| compound | symmetry | theory | visible light transmittance of a 10 nm film [%] |
|---|---|---|---|
| CuPtIn2 | P2_1/m | ML-r2SCAN | 29.4 |
| Ga8Cu2Ni | C2/m | ML-r2SCAN | 12.9 |
| Ag5LaY6 | Cmmm | ML-r2SCAN | 41.7 |
| Ni2CaN2 | I4/mcm | ML-r2SCAN | 42.5 |
| PdNi2CoZn2Zr3 | P2_1/m | ML-r2SCAN | 19.4 |
| Sn2MnSrGe | P4/mmm | ML-r2SCAN | 21.6 |
| SnZr4C2Si | P-6m2 | ML-r2SCAN | 26.1 |
| Rh2NdP2 | P4/nmm | ML-r2SCAN | 31.0 |
| SnNi6Mn | P-6m2 | ML-r2SCAN | 22.6 |
| Hf4Ta2Ru3Rh3 | P4/mmm | ML-r2SCAN | 27.0 |
| Au4Cu5Si | P-1 | ML-r2SCAN | 33.2 |
| LaMgSn | C2/m | ML-r2SCAN | 23.7 |
| Y2TaRu3 | P4/mmm | ML-r2SCAN | 24.1 |
| Pt5ZrMg2B2 | P4/mbm | ML-r2SCAN | 27.2 |
| RhBa | Cmmm | ML-r2SCAN | 28.3 |
| AuPt8Ni2Cu3Zr | P-3m1 | ML-r2SCAN | 21.3 |